tetragonal Na2CaPbF8 [I-4, #82] by ML-r2SCAN shifted to the HSE06 gap => long-wavelength birefringence 0.0130
TaTiSbP [Immm] by ML-DFT (r2SCAN) => largest gap in the phonon spectrum 66 cm^-1
Zr6B4N [Pbam] by ML-DFT (r2SCAN) => reflectivity (633 nm) 47.9 %
trigonal RbPt2Te3 [P-3m1, #164] by ML-DFT (r2SCAN) => constant-volume specific heat capacity at 298 K 0.169 J/(g K)